# Surrogate-model predictions

MgF2 (space group P42/mnm) by ML-r2SCAN (remark: without LO-TO splitting) -> maximum zone-center phonon frequency (no LO-TO splitting) 543 1/cm
Fd-3m C(110) on Fm-3m PbS(111), fit 4 by ML-r²SCAN+rVV10 (remark: this method failed a lab check) -> work per unit area to separate the interface into two free surfaces 0.7 J/m2